# Output of a DFT surrogate for known or invented materials

Formula & Space group & System & Method & Remark & Result \\
\hline
Fm-3m TiN(100) on I41md NbP(101) & - & - & ML-r²SCAN+rVV10 & - & minimum distance across the interface d$_{min}$ 2.3 Å \\
CdZn3O4 & Pmn21 & (100) surface, from the bulk band edges & ML-r2SCAN & - & conduction band minimum below the vacuum level 5.1 eV \\
monoclinic K$_{3}$Ca$_{2}$F$_{7}$ & C2, #5 & at 300 K & ML-r²SCAN+U & - & phonon thermal conductivity (κ$_{ph}$) 1.2 W/m-K \\
Nb2SbAsS2 & Amm2 & - & ML-r²SCAN+rVV10 & - & smallest intraband plasma frequency 1.2 eV \\
VRh & P4/mmm & - & ML-r2SCAN & - & imaginary dielectric function ε$_{2}$ (interband only) at 1 eV 27 \\
triclinic LuInSi$_{2}$O$_{7}$ & P1, #1 & - & ML-r2SCAN & - & predicted volume deformation potential of the band gap a$_{V}$ -7.0 eV \\
orthorhombic HgCd$_{2}$Se$_{2}$S & Cmc2$_{1}$, #36 & at 300 K & ML-r²SCAN+rVV10 & - & frequency ω at which the normalized cumulative κ$_{L}$ reaches 90% 86 cm^-1 \\
tetragonal K$_{3}$Cd$_{2}$F$_{7}$ & I4/mmm, #139 & - & ML-HSE06 & - & below-gap reflectance 0.033 \\
trigonal BaRhRuO$_{6}$ & P312, #149 & - & ML-r2SCAN & - & predicted E$_{g}$ (direct) 0.3 eV \\
CsK2Na6Pa3S12 & P2/m & - & ML-r²SCAN + spin-orbit coupling & - & spin-splitting parameter α of the valence band 0.000 eV Å \\
Na2GeN2 & Ibam & - & ML-r²SCAN shifted to the HSE06 gap & - & absorption threshold for vertical transitions at α = 10 μm⁻¹ 4.4 eV \\
Ag2InGaTe2S2 & C2 & - & ML-r²SCAN+rVV10 and r²SCAN & - & maximum thickness-mode electromechanical coupling coefficient k_t² 0.9 % \\
rhombohedral CaBi$_{2}$ScO$_{6}$ & R3, #146 & - & ML-r²SCAN shifted to the HSE06 gap & - & absorption threshold for vertical transitions at α = 1 μm⁻¹ 1.5 eV \\
cubic Hf$_{6}$Zr$_{2}$N & Pm$\bar{3}$m, #221 & - & ML-r2SCAN & - & electronic density of states at the Fermi level N(E$_{F}$) 1.0 per eV per atom \\
monoclinic K$_{2}$MgZn$_{2}$S$_{4}$ & C2/m, #12 & - & ML-r²SCAN + spin-orbit coupling & - & valence-band spin splitting Δ$_{v}$ 0.0 meV \\
tetragonal CaSc$_{3}$Pt$_{4}$ & P4/mmm, #123 & - & ML-r2SCAN & - & imaginary dielectric function ε$_{2}$ (interband only) at 3 eV 4.1 \\
tetragonal EuFe$_{2}$P$_{2}$ & I4/mmm, #139 & - & ML-r2SCAN & - & F$_{vib}$ including zero-point energy at 298 K -4 meV per atom \\
cubic Y$_{2}$CdO$_{4}$ & Fd$\bar{3}$m, #227 & - & ML-HSE06 & - & birefringence 0.00 \\
Hg5Te4S & R3m & - & ML-r²SCAN+rVV10 & - & volume per atom 33 A^3/atom \\
cubic ZrRh$_{7}$ & Fm$\bar{3}$m, #225 & - & ML-r2SCAN & - & imaginary dielectric function ε$_{2}$ (interband only) at 3 eV 17 \\
tetragonal Li$_{2}$MgSnTe$_{4}$ & I$\bar{4}$, #82 & - & ML-r²SCAN and r²SCAN+rVV10 & - & electronic polarizability 39 Å³ per formula unit \\
Ag2HgBr4 & I-4 & - & ML-r²SCAN+rVV10 and r²SCAN & - & maximum shear piezoelectric coefficient d 66 pC/N \\
rhombohedral Mn$_{3}$Pu$_{3}$Dy$_{8}$ & R$\bar{3}$m, #166 & - & ML-r2SCAN & probably metallic, and in good metals electrons carry most of the heat & minimum lattice thermal conductivity κ$_{min}$ 0.39 W/m-K \\
Si4Zr3 & R-3m & - & ML-r2SCAN & - & Debye temperature (Θ$_{D}$) 485 K \\
tetragonal Pd$_{2}$Si$_{3}$Al & P$\bar{4}$m2, #115 & - & ML-r2SCAN & - & reflection dip wavelength λ$_{dip}$ 571 nm \\
Na2Ni2PtN6 & C2/m & - & ML-r²SCAN+U & - & predicted band gap in the presence of spin-orbit coupling 0.5 eV \\
LaPtGaGe2 & I-4m2 & - & ML-r2SCAN & - & density of states at the Fermi level with spin-orbit coupling 0.27 per eV per atom \\
tetragonal Hf$_{7}$Sc$_{7}$MnCo$_{21}$As$_{38}$ & I4/mmm, #139 & - & ML-r2SCAN & - & maximum on-site magnetic moment 3.7 μ_B \\
YMnC2 & P63/mmc & - & ML-r2SCAN & - & smallest intraband plasma frequency 2.2 eV \\
orthorhombic Zr$_{2}$Mn$_{3}$Al$_{9}$ & Cmcm, #63 & - & ML-r2SCAN & - & maximum on-site magnetic moment 2.8 μ_B \\
K4AgPu3O12 & C2/m & (010) surface & ML-r²SCAN+U & - & mean in-plane tensile surface stress 0.2 N/m \\
LuSb2P2 & I4/mmm, No. 139 & - & ML-r2SCAN & - & C33 148 GPa \\